Estimates, from a fitted model

For each compound: ML-estimated phonon thermal conductivity [W/(m K)]; ML-estimated enthalpy of formation [eV/atom]; ML-estimated bulk modulus [gigapascals]; ML-estimated linear thermal expansion coefficient [10⁻⁶/K]; ML-estimated Debye temperature θ_D [K]
LuNiGeC₃: 10 -0.17 140 9.0 374
Ca₃GaSb₃: 1.3 -0.92 41 15.3 246
BaCuSb: 2.6 -0.75 49 15.3 250
Im-3 CuBi₂Te: 1.3 -0.12 45 14.5 149
F-43m S₀.₀₃₂₄Ta₀.₇₇₇₆CoSb: 2.7 -0.32 150 8.9 323
K2N3: 1.8 -0.14 22 35.1 290
I4/mcm Mo₂.₂Fe₂.₈SiB₂: 15 -0.41 250 8.9 554
LiP₂: 3.6 -0.48 37 14.7 438